Mo2Ni6Pd (#69) by ML-r²SCAN -> formation energy with spin-orbit coupling 0.02 eV/atom
In7BiRhPb (#15) by ML-r2SCAN+rVV10 -> formation energy with spin-orbit coupling -0.09 eV/atom